Approximate values from a learned model for real and hypothetical materials (not first-principles results).

compound  theory  interfacial energy σ [J/m²]
Zr5Te4 deposited on ZnSe(001)  ML-r²SCAN  -0.1
ZrSi2 deposited on ZnTe(001)  ML-r²SCAN  0.2
Be deposited on β-Ga2O3(010)  ML-r²SCAN  -1.9
CoSi2 deposited on ZnSe(110)  ML-r²SCAN  1.7
ZrGa2 deposited on Si(001)  ML-r²SCAN  0.9
RuAl deposited on AlGaAs2(110)  ML-r²SCAN  1.0
Y3Si5 deposited on AlSb(110)  ML-r²SCAN  0.2
ScIn3 deposited on Ga2AsP(001)  ML-r²SCAN  0.3
Pt2Ga3 deposited on InGaAs2(110)  ML-r²SCAN  0.7
Ni2In deposited on GaP(001)  ML-r²SCAN  0.2
BaGe6 on GaP(001)  ML-r²SCAN  0.0
Mo3P deposited on GaSb(001)  ML-r²SCAN  1.1
K deposited on α-Ga2O3(0001)  ML-r²SCAN  -1.0
IrO2 deposited on AlAs(001)  ML-r²SCAN  -4.7
Mo on GaP(001)  ML-r²SCAN  1.1
ErSb on 6H-SiC(000-1)  ML-r²SCAN  1.9
YB2 deposited on Si(110)  ML-r²SCAN  0.9
PtIn2 on c-BN(110)  ML-r²SCAN  3.9
PdSb2 deposited on Si(110), with Al segregated at the interface  ML-r²SCAN  0.7
ZrSi2 deposited on AlGaN2(10-10)  ML-r²SCAN  0.9
NbC deposited on ZnSe(001)  ML-r²SCAN  0.6
PdSi on GaAs(001)  ML-r²SCAN  0.8
Zr2Pd on ZnS(001)  ML-r²SCAN  -0.5
Zr3Si2 deposited on ZnO(0001)  ML-r²SCAN  -3.4